What's the ML-estimated band gap of As2PtC3O3F13? It's 3.33 electron-volts.
The ML-estimated band gap shown by Cd2TeH2O6 is 3.4 electron volts.
Reminder to self: ML-estimated E_g of Ag0.05Li1.95ZnGeSe4 = 2.0 eV.
<!-- LiZn2Ga0.4Al0.6O4 ML-estimated bandgap: 4.27 electron volts -->